# Predictions of a model fitted to DFT for known or invented materials (not calculations)

amorphous Ga35Si19As46; ML-r2SCAN+D3 (remark: a learned potential made the glass); formation energy: -0.41 eV per atom
non-crystalline Al2O3-SiO2-Ta2O5 (molar ratio 35.6:51.9:12.6); ML-DFT (r2SCAN) (remark: a learned potential made the glass); formation energy: -3.00 eV per atom
non-crystalline Si0.52Al0.36Sr0.12O0.9N0.53; ML-DFT (r2SCAN) (remark: a learned potential made the glass); formation energy: -2.31 eV per atom
non-crystalline MgO-SiO2-Al2O3 (molar ratio 48.1:44.9:7); ML-DFT (r2SCAN) (remark: a learned potential made the glass); formation energy: -2.95 eV per atom
non-crystalline La0.51Si0.49O1.5N0.17; ML-DFT (r2SCAN) (remark: a learned potential made the glass); formation energy: -3.18 eV per atom
non-crystalline Se57Te18Si16Ga9; ML-r2SCAN+D3 (remark: a learned potential made the glass); formation energy: -0.28 eV per atom
amorphous Ge89Sr11 oxide; ML-DFT (r2SCAN) (remark: a learned potential made the glass); formation energy: -2.20 eV per atom
non-crystalline SiO2-La2O3 (molar ratio 75.8:24.2); ML-DFT (r2SCAN) (remark: a learned potential made the glass); formation energy: -3.26 eV per atom
non-crystalline Se40As21Te18Ga13Ge8; ML-r2SCAN+D3 (remark: a learned potential made the glass); formation energy: -0.17 eV per atom
non-crystalline Te50Ge41Ga9; ML-r2SCAN+D3 (remark: a learned potential made the glass); formation energy: -0.01 eV per atom
non-crystalline SiO2-Ta2O5-Sc2O3 (molar ratio 80.2:14.4:5.4); ML-DFT (r2SCAN) (remark: a learned potential made the glass); formation energy: -2.98 eV per atom
non-crystalline Si0.43Sr0.27Al0.24Y0.06O1.44N0.09; ML-DFT (r2SCAN) (remark: a learned potential made the glass); formation energy: -3.05 eV per atom
non-crystalline SiO2-Sc2O3-La2O3 (molar ratio 62.1:20.7:17.2); ML-DFT (r2SCAN) (remark: a learned potential made the glass); formation energy: -3.38 eV per atom
non-crystalline S39Ge29Te18Ga14; ML-r2SCAN+D3 (remark: a learned potential made the glass); formation energy: -0.29 eV per atom
amorphous Sb62Mg38 oxynitride with 34% N; ML-DFT (r2SCAN) (remark: a learned potential made the glass); formation energy: -1.53 eV per atom
non-crystalline Ga43Se34Sb23; ML-r2SCAN+D3 (remark: a learned potential made the glass); formation energy: -0.34 eV per atom